compound  method  remark  electron Schottky barrier [eV]
cubic NbN (100) on top of tetragonal NiF2 (100)  ML-r2SCAN+rVV10 with HSE06 band edges  this method failed a lab check  2.21
hexagonal Dy (0001) on top of cubic CaS (100)  ML-r2SCAN+rVV10 with HSE06 band edges  this method failed a lab check; 4f levels left out  0.22
hexagonal Ru (0001) on top of cubic ZnS (110)  ML-r2SCAN+rVV10 with HSE06 band edges  this method failed a lab check  0.91
hexagonal Zr (0001) on top of cubic Mg2Sn (110)  ML-r2SCAN+rVV10 with HSE06 band edges  this method failed a lab check  0.00
Fm-3m Ni(111) on P-4m2 Ga2AsP(100) [zincblende (110)]  ML-r2SCAN+rVV10 with HSE06 band edges  this method failed a lab check  0.89
tetragonal Y2BiO2 (101) on top of cubic CdS (110)  ML-r2SCAN+rVV10 with HSE06 band edges  this method failed a lab check  0.12
α-W (110) on top of monoclinic ZrO2 (110)  ML-r2SCAN+rVV10 with HSE06 band edges  this method failed a lab check  1.32
face-centered cubic Ag (111) on top of rhombohedral CaGa2As2 (10-14)  ML-r2SCAN+rVV10 with HSE06 band edges  this method failed a lab check  0.79
Pbcn Mo2C(101) on R-3m YOF(0001)  ML-r2SCAN+rVV10 with HSE06 band edges  this method failed a lab check  2.30
Fm-3m Au(111) on Fm-3m PbSe(100)  ML-r2SCAN+rVV10 with HSE06 band edges  this method failed a lab check  -0.01
hexagonal MoN (10-10) on top of cubic SiC2N4 (111)  ML-r2SCAN+rVV10 with HSE06 band edges  this method failed a lab check  2.65
R-3m MoB2(10-14) on I-42d MgGeP2(100)  ML-r2SCAN+rVV10 with HSE06 band edges  this method failed a lab check  1.23
Fm-3m CoSi2(111) on F-43m YNiSb(110)  ML-r2SCAN+rVV10 with HSE06 band edges  this method failed a lab check  0.09
Pnma CoB(001) on F-43m BAs(110)  ML-r2SCAN+rVV10 with HSE06 band edges  this method failed a lab check  1.38
Im-3m Nb(110) on R-3m KLaO2(10-14)  ML-r2SCAN+rVV10 with HSE06 band edges  this method failed a lab check  1.09
β-MoTe2 (001) on top of cubic HfPdSn (110)  ML-r2SCAN+rVV10 with HSE06 band edges  this method failed a lab check  0.18
tetragonal Ta2Ni (211) on top of cubic RbHgF3 (110)  ML-r2SCAN+rVV10 with HSE06 band edges  this method failed a lab check  -0.06
tetragonal Sn (100) on top of orthorhombic Ca3SiO (110)  ML-r2SCAN+rVV10 with HSE06 band edges  this method failed a lab check  0.68
face-centered cubic Pt (110) on top of cubic NaCl (100), coincidence cell 2  ML-r2SCAN+rVV10 with HSE06 band edges  this method failed a lab check  2.83
tetragonal V3B2 (110) on top of columbite-type CaNb2O6 (010)  ML-r2SCAN+rVV10 with HSE06 band edges  this method failed a lab check  0.93
hexagonal TiSe (10-10) on top of cubic TiNiSn (110)  ML-r2SCAN+rVV10 with HSE06 band edges  this method failed a lab check  0.12
Im-3m Mo(100) on Fm-3m GeTe(100)  ML-r2SCAN+rVV10 with HSE06 band edges  this method failed a lab check  0.36
I4/mmm NbGa3(101) on P3121 GeO2(10-10)  ML-r2SCAN+rVV10 with HSE06 band edges  this method failed a lab check  1.21
cubic ZrRu (110) on top of cubic BeS (100)  ML-r2SCAN+rVV10 with HSE06 band edges  this method failed a lab check  1.55